ML-r²SCAN shifted to the HSE06 gap gives BaMn₃O₂ [Pnna] a refractive index at 589 nm (along c) of 2.90. ML-r2SCAN predicts that YAu₅Al₂ [Immm] has an interband ε2 (3 eV) of 8.2.